Machine-learning estimates, not calculations

| formula | theory | remark | result |
|---|---|---|---|
| cubic ZrRu (100) grown on Ruddlesden-Popper Ba2ZrS4 (001) | ML-predicted r2SCAN+rVV10 | this method failed a lab check: work of separation | ideal work of separation (W_sep) 1.9 J m⁻² |
| cubic LaNi2 (100) grown on monoclinic HfS3 (001) | ML-predicted r2SCAN+rVV10 | this method failed a lab check: work of separation | ideal work of separation (W_sep) 1.83 J m⁻² |
| Rh (111)/Pd2Si (10−11) | ML-predicted r2SCAN+rVV10 | this method has passed no lab check, and failed one on pairs that react | separation work 3.56 J m⁻² |
| tetragonal AlGaAs2 (100) [zincblende (110)] grown on cubic NaF (100) | ML-predicted r2SCAN+rVV10 | - | ideal work of separation (W_sep) 0.49 J m⁻² |
| Cr(110) on Mo-ended Mo3Si(110) (A15 structure) | ML-predicted r2SCAN+rVV10 | this method has passed no lab check, and failed one on pairs that react | separation work 4.49 J m⁻² |
| cementite-type Cr3C (001) grown on tetragonal TaAs (001) | ML-predicted r2SCAN+rVV10 | - | ideal work of separation (W_sep) 5.33 J m⁻² |
| cubic Nb3Ge (111) grown on wurtz-stannite Cu2ZnSiS4 (010) | ML-predicted r2SCAN+rVV10 | this method failed a lab check: work of separation | ideal work of separation (W_sep) 2.04 J m⁻² |
| cubic YIr2 (100) grown on cubic ZrMo2 (100) | ML-predicted r2SCAN+rVV10 | - | ideal work of separation (W_sep) 6.09 J m⁻² |
| P21/c MoO2(010) on P6/mmm YB2(11-20) | ML-predicted r2SCAN+rVV10 | - | ideal work of separation (W_sep) 2.14 J m⁻² |
| tetragonal VNi3 (101) grown on tetragonal MnPd (001) | ML-predicted r2SCAN+rVV10 | - | ideal work of separation (W_sep) 4.44 J m⁻² |
| Pnma PdSi(011) on P63mc InN(10-10) | ML-predicted r2SCAN+rVV10 | this method failed a lab check: work of separation | ideal work of separation (W_sep) 2.87 J m⁻² |
| I4/mmm ZrH2(101) on P-4m2 Si3Ge(210) [diamond structure (310)] | ML-predicted r2SCAN+rVV10 | this method failed a lab check: work of separation | ideal work of separation (W_sep) 1.9 J m⁻² |
| orthorhombic Ir2Si (010) grown on hexagonal Ti (10-11) | ML-predicted r2SCAN+rVV10 | - | ideal work of separation (W_sep) 5.57 J m⁻² |
| cubic ScPt3 (100) grown on δ-NbN (100) | ML-predicted r2SCAN+rVV10 | - | ideal work of separation (W_sep) 3.12 J m⁻² |
| C15 YPt2 (110) grown on rhombohedral AgScO2 (0001) | ML-predicted r2SCAN+rVV10 | this method failed a lab check: work of separation | ideal work of separation (W_sep) 3.02 J m⁻² |
| Fm-3m Ni(100) on P42/n Hf3Ge(100) | ML-predicted r2SCAN+rVV10 | - | ideal work of separation (W_sep) 4.27 J m⁻² |